* SrBiS2F (P4/nmm), (111) surface, from the bulk band edges: ML-r2SCAN+rVV10 electron affinity 4.04 eV
* Bi2MoO6(120)/Ba3As2O8(0001) heterojunction: ML-r2SCAN+rVV10 with HSE06 band edges conduction offset (film less substrate) -2.77 eV